Predictions of a model fitted to DFT for real and hypothetical materials (not simulated directly)

According to ML-r²SCAN, LaCuOSe (101) (P4/nmm) (from the bulk band edges) has an ionization energy of 3.7 eV.
According to ML-r²SCAN, C12H15NO6 (001) (P21) (from the bulk band edges) has an ionization energy of 5.9 eV.
According to ML-r²SCAN, the (011) surface of MgTa2O4 (Pbcm) (from the bulk band edges) has an ionization energy of 3.8 eV.
At the ML-HSE level, Rb2Ca5TeS5 (0001) (R-3m) (from the bulk band edges) shows an ionization energy of 1.7 eV.
At the ML-HSE level, the (11-22) surface of MnPtTeO6 (P-31c) (from the bulk band edges) shows an ionization energy of 7.6 eV.
According to ML-r²SCAN+rVV10, As8S9 (010) (P2/c) (from the bulk band edges) has an ionization energy of 5.9 eV.
According to ML-HSE, K3MnO3Se (11-20) (R3c) (from the bulk band edges) has an ionization energy of 3.8 eV.
According to ML-r²SCAN+rVV10, Li2P2S6 (001) (C2/m) (from the bulk band edges) has an ionization energy of 6.5 eV.
At the ML-r²SCAN level, B2AsP (001) (P-4m2) (from the bulk band edges) shows an ionization energy of 5.4 eV.
At the ML-r²SCAN level, Mg2OS (110) (I-42d) (from the bulk band edges) shows an ionization energy of 6.2 eV.
According to ML-r²SCAN, the (100) surface of AuP2 (P21/c) (from the bulk band edges) has an ionization energy of 4.6 eV.
At the ML-HSE level, the (210) surface of BaGeO3 (Fm-3m) (from the bulk band edges) shows an ionization energy of 6.0 eV.